Properties predicted by machine learning (not calculations)

BaSr$_{2}$CaCu$_{2}$S$_{6}$ (130) (space group Cmcm, orthorhombic)
functional: ML-RPBE
ΔE$_{ads}$(CO) at the RPBE level: -0.47 eV

HgNp2Br6 (space group P1)
functional: ML-r2SCAN+rVV10
electron effective mass: 21.9 mₑ

Mg2RuCd (space group Fm-3m)
functional: ML-DFT-r2SCAN
bulk modulus B$_{0}$: 90 GPa

orthorhombic holmium ferrite
functional: ML-DFT-r2SCAN
lattice contribution to the thermal conductivity at room temperature (directional average, single isotope per element, r2SCAN + BTE): 5.3 W m-1 K-1

Pr$_{4}$O$_{4}$SeS$_{2}$ (space group Amm2, orthorhombic)
functional: ML-DFT-r2SCAN
static dielectric constant: 16.4

Mn3CoPb4O8 (space group R-3m)
functional: ML-r2SCAN+U
remark: without LO-TO splitting
highest optical phonon frequency at Γ: 540 1/cm

rhombohedral RbLaO$_{2}$(0001)/tetragonal CuAlS$_{2}$(101) heterointerface
functional: ML-r2SCAN+rVV10 with HSE06 band edges
E$_{v}$(RbLaO$_{2}$) - E$_{v}$(CuAlS$_{2}$): 2.13 eV

ZnBe$_{2}$Se$_{3}$ (space group Cc, monoclinic), Gd$_{\mathrm{Zn}}$, in the growth that favours it most
functional: ML-r2SCAN with HSE06 band edges
remark: further charges may be stable
defect formation energy at mid-gap: 2.28 eV

interface of InGaSb (In fraction 0.4375) with Al$_{0.875}$Ga$_{0.125}$As$_{0.1875}$P$_{0.8125}$ on a (001) InP substrate
functional: ML-HSE06+SOC
remark: this method failed a lab check
E$_{v}$(In$_{0.4375}$Ga$_{0.5625}$Sb) - E$_{v}$(Al$_{0.875}$Ga$_{0.125}$As$_{0.1875}$P$_{0.8125}$): 1.48 eV

a-La$_{19.8}$Te$_{16.8}$O$_{63.4}$
functional: ML-r2SCAN+rVV10
remark: a learned potential made the glass
ρ: 5.76 g/cm^3

Y$_{2}$MgVO$_{6}$ (space group P2$_{1}$/c, monoclinic)
functional: ML-r2SCAN, quasi-harmonic to first order
average linear CTE at room temperature (r2SCAN): 8.8 ppm/°C

MoPt$_{4}$ (space group I4/m, tetragonal)
functional: ML-DFT-r2SCAN
bulk modulus B$_{0}$: 288 GPa

Cs$_{3}$Au$_{7}$ (space group P$\bar{1}$, triclinic)
functional: ML-DFT-r2SCAN
remark: without LO-TO splitting
highest optical phonon frequency at Γ: 171 1/cm

hexagonal TaB$_{2}$(10$\bar{1}$1)/trigonal CaMg$_{2}$As$_{2}$(10$\bar{1}$1) interface
functional: ML-r2SCAN+rVV10
remark: this method failed a lab check
interfacial work of separation: 1.01 J m⁻²

Ba$_{2}$Te$_{3}$ (space group P2$_{1}$/m, monoclinic), V$_{\mathrm{Ba}}^{0}$, Ba-rich
functional: ML-DFT-r2SCAN
defect formation energy: 5.74 eV

CsRbAu$_{2}$Se$_{2}$ (space group Amm2, orthorhombic)
functional: ML-r2SCAN+rVV10
formation energy per atom: -0.83 eV atom⁻¹

a-HfSbSe (atomic ratio Hf:Sb:Se = 51:23:26)
functional: ML-r2SCAN+rVV10
remark: a learned potential made the glass
ρ: 10.19 g/cm^3

amorphous Fe69W31 oxynitride with 58% N
functional: ML-r2SCAN with HSE06's shift
remark: a learned potential made the glass; this method failed a lab check
estimated Tauc-plot optical bandgap: 2.81 eV

CaY2Ge4O12 (space group Cmme), (112) surface
functional: ML-DFT-r2SCAN
ionisation energy: 6.42 eV

SnBi$_{2}$Se$_{4}$ (space group Pnnn, orthorhombic)
functional: ML-vdW-DF-cx
estimated energy gap: 0.48 eV

β-cuprous thiocyanate (space group P6$_{3}$mc, hexagonal), F$_{\mathrm{S}}$
functional: ML-DFT-HSE06
remark: further charges may be stable
acceptor ionization energy (0/-1): 1.15 eV

Sc8Co4CuSi8Ir3 (space group R-3m)
functional: ML-r2SCAN+rVV10
bulk modulus B$_{0}$: 152 GPa

amorphous P34Te22Se44
functional: ML-r2SCAN with HSE06's shift
remark: a learned potential made the glass; this method failed a lab check
estimated Tauc-plot optical bandgap: 1.12 eV

Ca$_{2}$Sb$_{2}$Te$_{5}$ (space group Cmc2$_{1}$, orthorhombic)
functional: ML-DFT-HSE06
estimated energy gap: 0.84 eV

Ti$_{3}$TaS$_{6}$ (space group R$\bar{3}$, rhombohedral)
functional: ML-DFT-r2SCAN
formation energy per atom: -1.50 eV atom⁻¹

SrZr0.25Hf0.75O3/SrHf0.25Ti0.75O3 on SrHf0.25Ti0.75O3(001)
functional: an ML model of a dielectric-dependent hybrid+SOC
remark: this method failed a lab check
E$_{v}$(SrZr$_{0.25}$Hf$_{0.75}$O$_{3}$) - E$_{v}$(SrHf$_{0.25}$Ti$_{0.75}$O$_{3}$): -0.53 eV

amorphous Si42Ta26Co20Hf12 oxide
functional: ML-r2SCAN+rVV10
remark: a learned potential made the glass
formation energy per atom: -2.92 eV atom⁻¹

Mn (space group P4132), dilute Sb solute
functional: ML-DFT-r2SCAN
solution energy relative to the elemental solute: -0.15 eV

La$_{2}$Bi$_{2}$IrRhO$_{9}$ (space group C222$_{1}$, orthorhombic)
functional: ML-DFT-r2SCAN
electron effective mass: 1.14 mₑ

Y$_{8}$AuPd$_{2}$ (space group C2/m, monoclinic)
functional: ML-DFT-r2SCAN
estimated energy gap: 0.00 eV

Li$_{4}$TmAl$_{2}$CrO$_{8}$ (space group P2/m, monoclinic)
functional: ML-r2SCAN+U
electron effective mass: 5.7 mₑ

Ag$_{2}$Au$_{4}$Pd$_{3}$ (space group C2/m, monoclinic)
functional: ML-DFT-r2SCAN
plasma frequency ω$_{p}$: 5.91 eV